Estimates, from a fitted model

Columns: ML-estimated Young's modulus [GPa]; ML-estimated thermal conductivity [W/(m K)]
La2Mn3Cu9Bi0.35As6.65: 100 2.1
ZnTe0.3H4Se0.7O2 (P21, No. 4): 29 1.7
HfVTaTiScC5: 410 16
Zr0.6Ta0.4B2: 551 100
MgNaAu: 45 49
NaFeB3Sb4: 90 5.9
Cs3Re2Br10O: 15 0.49
Ti3Nb2C3O0.08N1.92: 470 28